W2PdSe3 in Pm was studied in ML-HSE06, where its estimated energy gap equals 0.00 eV.
Within ML-r²SCAN with HSE06 band edges, interstitial H in Sc6MoO12 in R-3 (remark: further charges may be stable) is found to have a trap level Et − Ev (+/0) of 3.04 eV.
Sc2RhOIn4 in Amm2 was studied in ML-r2SCAN, where its E_f equals -1.00 eV/atom.
Within ML-r2SCAN, the (001) surface of Hf4MoRu3 in Pm is found to have an E_vac − EF of 4.06 eV.